Estimated by a model fitted to DFT

[surrogate HSE06 hybrid DFT] monoclinic HfO2 [P21/c], Nb on Hf's site next to Ti on Hf's site: binding energy (positive if they attract) (Nb_Hf(+1) + Ti_Hf(+1) → Nb_Hf–Ti_Hf(+2)) = -0.1 eV
[estimated HSE06 hybrid DFT] ZnO (zinc monoxide), C–Zn defect pair (C_O–Zn_i): binding energy (positive if they attract) (C_O(-1) + Zn_i(+2) → C_O–Zn_i(+1)) = 2.03 eV
[surrogate HSE06 hybrid DFT] 4H-carborundum [P6_3mc, hexagonal], Be–Sr defect pair (Be_Si–Sr_C): binding energy (positive if they attract) (Be_Si(-1) + Sr_C(+4) → Be_Si–Sr_C(+3)) = 4.13 eV
[estimated HSE06 hybrid DFT] HfZrO4 (hafnium zirconate) [Pc, monoclinic], Ga–Li defect pair (Ga_Hf–Li_i), an ordered alloy: binding energy (positive if they attract) (Ga_Hf(-1) + Li_i(+1) → Ga_Hf–Li_i(0)) = 0.72 eV